# Machine-learning estimates for materials that may not exist (not first-principles results)

## Li4 Pu3 Sc1 Se8 (R-3m, No. 166)
ML-r2SCAN results
bulk modulus K: 44.8 GPa

## Ba2 Ce4 Mn6 N10 O12 P3 (Immm, No. 71), (010) surface plane
ML-r2SCAN+U results
ionization energy: 4.22 eV

## Ac3 Ge3 K1 Na2 S12 (P2/m, No. 10)
ML-r2SCAN+rVV10 results
hole effective mass mh*: 1.76 m_e

## junction between GaSb and Hg0.625Cd0.375S0.75Se0.25, coherently strained to (001)-oriented InP
ML-HSE06+SOC results
remark: this method failed a lab check
CBO (Hg0.625Cd0.375S0.75Se0.25 − GaSb): -1.27 eV

## Cd11 In1 S8 Se4 (P1, No. 1)
ML-r2SCANh results
predicted band gap: 0.75 eV

## Ba2NbO3N (Pnma), (100) surface
ML-r2SCAN results
γ_surf: 0.70 J/m^2

## 3C-SiC(110) contacted by GdSi2
ML-r2SCAN with HSE06 band edges results
remark: this method failed a lab check; 4f levels left out
Ec − EF at the interface: 0.67 eV

## SrCd(CO3)2 (P63/m)
ML-r2SCAN+U results
remark: without LO-TO splitting
maximum zone-center phonon frequency (no LO-TO splitting): 1461 1/cm

## Ag7 In48 La16 Mn1 (P-3m1, No. 164)
ML-r2SCAN results
plasma frequency ωp: 2.53 eV

## amorphous Si75Cr25 oxynitride with 40% N
ML-r2SCAN+rVV10 results
remark: a learned potential made the glass
modulus of elasticity in tension: 131 GPa

## C1 Sn1 Ti2 Zr1 (P4/mmm, No. 123), (103) surface plane
ML-r2SCAN results
work function Φ: 3.59 eV

## Bi4 Cl1 N3 O13 (P1, No. 1), (11-1) surface plane
ML-r2SCAN results
ionization energy: 6.90 eV